Rough figures, taken from calculations and perturbed at random

formula & symmetry & case & theory & remark & result \\
\hline
Si2N2O & Cmc21 & O_N-H_i complex & approximate HSE06 & O_N–H_i(+2) is lower with its parts further apart & +2/0 ionization level above the VBM 2.31 eV \\
α-quartz SiO2 & - & S on O's site next to interstitial H & approximate HSE06 & - & binding energy associated with S_O(0) + H_i(+1) → S_O–H_i(+1) 0.46 eV \\
molybdenite (MoS2) & P63/mmc & Se replacing a S atom beside Re at a Mo site & approximate HSE06 & - & CBM-referenced depth of ε(+1/0) 0.35 eV \\
4H-SiC & - & phosphorus atom occupying a carbon site beside beryllium substituting for silicon & approximate HSE06 & - & transition level below conduction band (0/-1) 2.62 eV \\
wurtzite GaN & - & single O atom replacing N immediately neighbouring Be at a site normally held by Ga & approximate HSE06 & - & pair binding energy for a Fermi level at the valence band's top 0.64 eV \\
zinc-blende InP & - & Si in place of one In atom next to the In vacancy & approximate HSE06 & Si_In–v_In(+1) can rearrange into a lower defect; the host may rearrange around Si_In–v_In(+1); Si_In–v_In can rearrange into a lower defect; v_In(0) can rearrange into a lower defect; the host may rearrange around v_In(0); v_In can rearrange into a lower defect & binding energy (positive if they attract) (Si_In(+1) + v_In(0) → Si_In–v_In(+1)) -0.18 eV \\
wurtzite ZnO & P63mc & complex of Mg replacing a Zn atom and a Zn interstitial & approximate HSE06 & Mg_Zn–Zn_i(+2) has rearranged away from the named sites & pair binding energy at total charge +2 0.07 eV \\
zinc-blende GaAs & F-43m & Be on Ga's site next to Sn on Ga's site & approximate HSE06 & - & binding energy (Fermi level at the conduction band's bottom) 0.23 eV \\
cubic CdTe & - & As_Te-V_Cd complex & approximate HSE06 & As_Te–v_Cd(+2) can rearrange into a lower defect; the host may rearrange around As_Te–v_Cd(-1); As_Te–v_Cd can rearrange into a lower defect & ε(+2/-1) referenced to the valence band edge 1.02 eV \\
monoclinic HfO2 & - & Sc_Hf-Sc_Hf pair & approximate HSE06 & - & binding energy (positive if they attract) (between neutral defects) 1.52 eV \\
BN & F-43m & Be_B-O_N pair & approximate HSE06 & - & pair binding energy at total charge 0 1.1 eV \\
zinc-blende ZnSe & - & interstitial Cr carrying total charge +1, unpaired electrons: 5 & approximate r2SCAN & - & migration barrier (in all three dimensions) 0.05 eV \\
hexagonal La2O3 & P-3m1 & substitutional N on the O site with one H atom in an interstitial position as its nearest neighbour & approximate HSE06 & - & 0/-2 level relative to the VBM 4.11 eV \\
alpha-Al2O3 & R-3c & single Y atom replacing Al in the first coordination shell of N substituting for O & approximate HSE06 & N_O–Y_Al(+4) may not be converged; the host may rearrange around N_O–Y_Al(+4) & pair binding energy (N_O(+3) + Y_Al(+1) → N_O–Y_Al(+4)) 0.6 eV \\
ZnTe & - & Li on interstitial sites in charge state +1, zinc-blende & approximate r2SCAN & - & migration energy (in all three dimensions) 0.55 eV \\
GeO2 & P3121 & Mn(i) [+2], α-quartz, unpaired electrons: 5 & approximate r2SCAN & - & migration energy (along [0 0 1]) 0.43 eV \\
2H-WSe2 & - & N on Se's site next to P on Se's site & approximate HSE06 & N_Se–P_Se(-2) has its parts in two layers & E_C − ε(-1/-2) 1.37 eV \\
W & Im-3m & Si migration by the vacancy mechanism, bcc, on W's site, paired with a vacancy of W & approximate r2SCAN & - & long-range migration barrier (in all three dimensions) 1.95 eV \\
bixbyite In2O3 & - & Si replacing an In atom paired with substitutional Zr on the In sublattice & approximate HSE06 & - & binding energy for all-neutral constituents 0.19 eV \\
AlAs & F-43m & -1 state of Au interstitial, zinc-blende & approximate r2SCAN & - & hopping barrier for long-range diffusion (in all three dimensions) 0.61 eV \\
Si & Fd-3m & vanadium migration by the interstitial mechanism, diamond-cubic, charge 0, unpaired electrons: 1 & approximate r2SCAN & If the spin changes on the way, to 5 unpaired electrons, the barrier in r2SCAN could be as low as 1.18 eV; In HSE06 the form with 5 unpaired electrons is 0.09 eV lower, and its own barrier is 1.00 eV; If the spin changes on the way, to 3 unpaired electrons, the barrier in r2SCAN could be as low as 1.38 eV; If the spin changes on the way, to 3 unpaired electrons, the barrier in HSE06 could be as low as 1.12 eV & migration barrier in all three dimensions 1.68 eV \\
baddeleyite (ZrO2) & - & Ge_Zr-Y_Zr pair & approximate HSE06 & the host may rearrange around Ge_Zr–Y_Zr(+1) & fixed-charge binding energy (q = +1) 0.81 eV \\
InGaZnO4 & P2/m & single Al atom replacing Ga paired with the F interstitial at nearest-neighbour distance, an ordered alloy & approximate HSE06 & Al_Ga–F_i can rearrange into a lower defect; F_i can rearrange into a lower defect & binding energy of the 0 complex -0.29 eV \\
Hf0.5Zr0.5O2 in hafnia's polar orthorhombic form, with Hf and Zr in alternate (001) planes & - & first-neighbour pair formed by C on the O sublattice and N substituting for O & approximate HSE06 & the host may rearrange around C_O–N_O(+7); C_O–N_O(+7) may not be converged; C_O–N_O(+5) may not be converged; a level of C_O–N_O may be missing & +7/+5 ionization level above the VBM 1.06 eV \\
cubic Y2O3 & - & Si-on-Y substitution next to the Hf-on-Y substitution & approximate HSE06 & - & thermodynamic charge transition level (-1/-2) from the valence band 5.53 eV \\
β-Si3N4 & - & Hf_Si-V_Si pair & approximate HSE06 & Hf_Si–v_Si(0) can rearrange into a lower defect; the host may rearrange around Hf_Si–v_Si(0); Hf_Si–v_Si can rearrange into a lower defect; v_Si can rearrange into a lower defect & neutral complex dissociation energy 1.7 eV \\
litharge-type SnO & - & Ge(i) with charge +2 & approximate r2SCAN & - & kinetic barrier to long-range diffusion (within the (0 0 1) plane) 0.9 eV \\
SiGe & F-43m & vanadium migration by the interstitial mechanism, ordered zinc-blende, charge 0, unpaired electrons: 1 & approximate HSE06 & If the spin changes on the way, to 5 unpaired electrons, the barrier in r2SCAN could be as low as 0.89 eV; If the spin changes on the way, to 5 unpaired electrons, the barrier in HSE06 could be as low as 0.68 eV; If the spin changes on the way, to 3 unpaired electrons, the barrier in r2SCAN could be as low as 1.07 eV; If the spin changes on the way, to 3 unpaired electrons, the barrier in HSE06 could be as low as 0.86 eV & migration barrier (in all three dimensions) 1.25 eV \\